Estimates from a network trained on simulations for known or invented materials (not first-principles results)

With ML-r2SCAN+rVV10 with HSE06 band edges, we obtain for rhombohedral Pt3Te4(0001) deposited on hexagonal WSe2(0001) (remark: this method failed a lab check) a p-type Schottky barrier of 0.51 eV.
Calculations on Fm-3m TbAs(100) on I-4 ZnAl2Te4(100) with ML-r2SCAN+rVV10 with HSE06 band edges (remark: this method failed a lab check; 4f levels left out) yield a p-type Schottky barrier of 1.62 eV.
Calculations on body-centered tetragonal In(110) deposited on monoclinic InTaO4(110) with ML-r2SCAN+rVV10 with HSE06 band edges (remark: this method failed a lab check) yield a p-type Schottky barrier of 3.74 eV.
Calculations on Fm-3m Au(111) on P42/mnm SnO2(100) with ML-r2SCAN+rVV10 with HSE06 band edges (remark: this method failed a lab check) yield a p-type Schottky barrier of 3.05 eV.